Machine-learning estimates, not calculations

When I-4 Cu2ZnSnS4(100) on P-4m2 Ga2AsP(001) [zincblende (100)] is calculated with ML-predicted r2SCAN+rVV10, the interfacial work of separation is 0.9 J/m^2.